Surrogate-model predictions

1. monoclinic HfO2, complex of indium on the hafnium site and lanthanum at a hafnium site: ML-estimated HSE06 (remark: shallow levels aren't counted) transition level above valence band (0/-2) 1.31 eV
2. m-ZrO2, vacancy on the Zr sublattice and substitutional N on the O site on neighbouring sites: surrogate HSE06 (remark: shallow levels aren't counted) ε(0/-2) above the valence band maximum 2.83 eV
3. alpha-Al2O3 in R-3c, Al monovacancy adjacent to O at an interstitial site: surrogate HSE06 (remark: shallow levels aren't counted) +2/+1 level relative to the VBM 0.71 eV
4. wurtzite AlN in P63mc, single Y atom replacing Al as a nearest neighbour of the O_N substitutional defect: ML-predicted HSE06 (remark: shallow levels aren't counted) thermodynamic charge transition level (+1/0) from the valence band 4.93 eV
5. zinc-blende SiGe, La on Ge's site next to a vacancy of Ge, an ordered alloy: ML-estimated HSE06 (remark: shallow levels aren't counted) energy of the 0/-1 transition above the valence band top 0.57 eV
6. ZB GaAs, first-neighbour pair formed by As substituting for Ga and interstitial Li: ML-HSE06 (remark: shallow levels aren't counted) +1/-1 charge-state transition energy above the VBM 1.32 eV
7. quartz-type GeO2, F_i defect with a single N atom replacing O as its nearest neighbour: surrogate HSE06 (remark: shallow levels aren't counted) 0/-1 thermodynamic level (from VBM) 3.62 eV
8. cubic InP in F-43m, nearest-neighbor pair of Li replacing an In atom and B on the In site: ML-estimated HSE06 (remark: shallow levels aren't counted) thermodynamic charge transition level (-1/-2) from the valence band 0.49 eV
9. hexagonal GaN, one Si atom in place of a host N atom paired with a single Ge atom replacing Ga at nearest-neighbour distance: ML-HSE06 (remark: shallow levels aren't counted) transition level above valence band (+2/+1) 0.57 eV
10. hexagonal La2O3 in P-3m1, P_La-W_La pair: ML-HSE06 (remark: shallow levels aren't counted) transition level for -1/-2 relative to the VBM 4.34 eV
11. rock-salt MgO, O_Mg-S_O pair: ML-predicted HSE06 (remark: shallow levels aren't counted) -2/-3 thermodynamic level (from VBM) 6.09 eV
12. 4H-SiC in P63mc, Sb on C's site next to a vacancy of C: ML-predicted HSE06 (remark: shallow levels aren't counted) position of the +1/0 level above the VBM 2.16 eV
13. bixbyite In2O3 in Ia-3, S_O-V_In complex: ML-predicted HSE06 (remark: shallow levels aren't counted) transition level above valence band (+5/+3) 1.4 eV
14. crystalline InGaZnO4, with Ga and Zn ordered in rows, Ca atom occupying a Zn site paired with Na substituting for In: ML-estimated HSE06 (remark: shallow levels aren't counted) (-1/-2) level measured from the valence band maximum 1.02 eV